Estimates, from a fitted model

compound | ML-estimated incompressibility [GPa]
Ca3Mg9B7N15 | 105
K2Al2SbH11 | 13.6
Ni4Sb5.99Si6.01 | 96
Fe2Bi3ClO7 | 75
CrWSbO6 | 118
In4SiSn4 | 45.3
Yb2Pb2O5 | 77
BaClBr | 31.6
K0.85Tl0.15O1.87 | 26.4
SrSm2Ga2O7 (I4/mmm) | 159
PbS2 | 56
SnSb1.6As0.4Te4 | 33.4
Ta2.66Ni2Sn0.34 | 219
Ti3Os | 168
LaRu2P1.7Ge0.3 | 121
CrB0.8C0.2 | 278
Cs2Mg(CO3)2 | 39.6
YbTaSO7 | 80
Sr3TbTe6O20 | 88
LiCo(SeO4)F | 58
CuAs3 | 68
V2LiGe | 123
Cs3CuPtBr6Cl3 | 13.5
Rh2SO6 | 119
CsBiS2H24O20 | 18.3
ZrO3 | 141
SrSbClO2 (I4/mmm) | 48.1
RbLaSe2O6 (P21/c) | 35.2
TiGeO3 | 32.8
HoP4 | 72
TaWMn6 (Pmm2) | 178
Nb6NiB8Mo2 | 273